1. Ag2CdGeSeS3 (space group Cm), In on Cd's site: ML-r²SCAN+rVV10 with HSE06 band edges (remark: further charges may be stable) transition level above valence band (+1/0) 1.4 eV
2. Eu<sub>9</sub>Ti<sub>3</sub>Ni<sub>3</sub>RuO<sub>4</sub> (space group Pm): ML-DFT (PBEsol) formation energy -1.3 eV/atom
3. amorphous La–Al–Zr–Hf–O (27.5 at.% La, 4.6 at.% Al, 4.6 at.% Zr, 1.9 at.% Hf and 61.3 at.% O): ML-r2SCAN meta-GGA (remark: a learned potential made the glass) static dielectric constant 24
4. V<sub>2</sub>O<sub>3</sub>F<sub>4</sub> (space group Cmcm), (001) facet: ML-r²SCAN+rVV10 surface energy 0.1 J/m2